Estimated by a model fitted to DFT

| Formula | Theory | Remark | Ideal work of separation [J/m2] |
|---|---|---|---|
| ZrRu(100)/YH₂(111) stack | ML-predicted r2SCAN+rVV10 | - | 3.34 |
| Sn(100) on TiSi(110) (FeB structure) | ML-predicted r2SCAN+rVV10 | this method has passed no lab check, and failed one on pairs that react | 1.59 |
| Nb₂₁S₈(110)/LuPd(110) stack | ML-predicted r2SCAN+rVV10 | - | 2.91 |
| Cr₃C₂(100)/TaS₂(0001) stack | ML-predicted r2SCAN+rVV10 | - | 2.54 |
| YCu₅(10-10)/ScSi(111) stack | ML-predicted r2SCAN+rVV10 | - | 2.6 |
| cubic TaN(100)/HfSe₃(10-1) stack | ML-predicted r2SCAN+rVV10 | this method failed a lab check: work of separation | 1.53 |
| Pd₂B(110)/Ac₂O₃(0001) stack | ML-predicted r2SCAN+rVV10 | this method failed a lab check: work of separation | 1.5 |
| P63/mmc NbSe2(0001) on Fm-3m Na2Te(111) | ML-predicted r2SCAN+rVV10 | this method failed a lab check: work of separation | 0.37 |